compound, method, remark, work of interfacial separation per unit area [J/m^2]
Sn(100)/MgCO3(10−14) (calcite structure), ML-r²SCAN+rVV10, this method failed a lab check, 0.33
V(110) on SiO2(101) (α-cristobalite structure), ML-r²SCAN+rVV10, this method failed a lab check, 0.47
Tl(0001) on HfO2(001) (tetragonal zirconia structure), ML-r²SCAN+rVV10, this method failed a lab check, 0.43
Al(111) on B-ended TaB2(0001) (aluminium diboride structure), ML-r²SCAN+rVV10, this method failed a lab check, 2.42
K(110) on TiSi2(010) (C54 structure), ML-r²SCAN+rVV10, this method failed a lab check, 0.91
Pb(111)/HfGeO4(001) (scheelite structure), ML-r²SCAN+rVV10, this method failed a lab check, 0.37
Ta(110) on ZnO(10−10) (wurtzite structure), ML-r²SCAN+rVV10, this method failed a lab check, 2.77
Os(0001)/BaO-terminated BaZrO3(001) (cubic perovskite structure), ML-r²SCAN+rVV10, this method failed a lab check, 0.77